Compound & Space group & Theory & −Re(ε)/Im(ε) at a wavelength of 633 nm \\
\hline
VPd9Zn2 & P4/mmm & ML-r2SCAN meta-GGA & 0.48 \\
CaRh$_2$Ga$_3$ & No. 63 & ML-r2SCAN meta-GGA & 0.53 \\